ML-r2SCAN gives Sr7Ag2Pd2 (Imm2) a B/G of 2.19.
ML-r2SCAN predicts that a Cr3Ti2C(1 0 0) slab (P4132) has an isotropic part of the surface stress tensor (positive for tension) of 1.12 N/m.